Neural-network predictions for known or invented materials.

Formula, Space group, Case, Method, Remark, Result
amorphous Sn0.23Si0.42S0.35, -, -, ML-r2SCAN+rVV10, a learned potential made the glass, ΔEf -0.2 eV/atom
orthorhombic Y6AlSi5Ag4Ge2, Cmcm, -, ML-r²SCAN, -, unscreened plasma frequency 2.4 eV
triclinic Co3Ga4(PO4)6, P-1, -, ML-r2SCAN+U, -, elastic shear modulus 63 GPa
β-AlGaO3/β-Al1.5Ga0.5O3 on β-Al0.5Ga1.5O3(010), -, -, an ML model of a dielectric-dependent hybrid+SOC, this method failed a lab check, conduction band offset ΔEc (positive if lower in the first layer) 0.4 eV
rhombohedral Sr3CaIrO6, R-3c, -, ML-r²SCAN, without LO-TO splitting, maximum zone-center phonon frequency (no LO-TO splitting) 612 cm^-1
tetragonal OsCo2In4, P4/mmm, -, ML-r²SCAN, -, E_f 0.1 eV/atom
amorphous Si60Sc34Zr6 oxide, -, -, ML-r2SCAN+rVV10, a learned potential made the glass, ΔEf -3.3 eV/atom
rhombohedral CsZn2(BO3)Cl2, R32, v_B center, ML-HSE06, further charges may be stable, acceptor level (0/-) above Ev 2.5 eV
monoclinic Cu2SiSe3, Cc, Al_Si center, ML-r2SCAN with HSE06 band edges, further charges may be stable, acceptor level (0/-) above Ev 0.0 eV
orthorhombic SrCa2GeS4, Pba2, "v_Ca center, in the growth that favours it most", ML-r2SCAN with HSE06 band edges, further charges may be stable, defect formation energy at mid-gap 0.5 eV
BiPr3(BO3)4, R32, B on Pr's site, ML-r2SCAN with HSE06 band edges, further charges may be stable; 4f levels left out, acceptor level (0/-) above Ev 4.2 eV
amorphous Ga0.24As0.31Se0.45, -, -, ML-HSE06, a learned potential made the glass, predicted band gap excluding tail states 2.1 eV
tetragonal SrPd6As2, P4/mmm, -, ML-r²SCAN, -, unscreened plasma frequency 3.8 eV
trigonal iron(III) bromide, P312, at 300 K, ML-r2SCAN+U+rVV10, -, isotopically pure lattice thermal conductivity 2.0 W/(m·K)
trigonal Ba35HgO36, P3m1, -, ML-r²SCAN, -, predicted bandgap 2.3 eV
amorphous As0.34Sb0.14S0.52, -, -, an ML model of a learned potential, -, density ρ 3.5 g/cm3